Formula & Space group & System & Theory & Remark & Result \\
\hline
Pm-3m FeCo(110) on P42/mnm ZnF2(101) & - & - & ML-r2SCAN+rVV10 with HSE06 band edges & this method failed a lab check & E$_c$ − E$_F$ at the interface 1.82 eV \\
BaCu$_2$SnS$_4$ & P3$_2$21 & V$_\text{Cu}$ center & ML-HSE06 & further charges may be stable & ε(0/-1) − E$_v$ 0.07 eV \\
amorphous GeSbTe (atomic ratio Ge:Sb:Te = 23:23:54) & - & - & ML-r2SCAN+rVV10 & a learned potential made the glass & ΔE$_f$ 0.04 eV per atom \\
Sc5AsS6 & P1 & at 300 K & ML-r2SCAN & - & lattice thermal conductivity κ$_{pure}$ of isotopically pure material 5.4 W/mK \\
crystalline Ag$_3$Os deposited on a-ZrO$_2$ & - & - & ML-r2SCAN & a learned potential made the glass; this method failed a lab check & effective gate work function φ$_m$,eff 4.27 eV \\
Sn & I4$_1$/amd & dilute S solute & ML-r2SCAN & - & solution enthalpy referenced to the pure solute element 0.02 eV \\
Mg$_4$Ru$_6$TiAs$_6$ & Im$\bar{3}$m & (211) facet & an ML model of the study of adsorption in HSE06 (starting from r2SCAN's structures) & - & hydrogen adsorption energy calculated with the HSE06 hybrid functional -0.91 eV \\
NaInSb$_4$ & Pnma & - & ML-r2SCAN and r2SCAN+rVV10 & - & total (electronic + ionic) dielectric constant 20.7 \\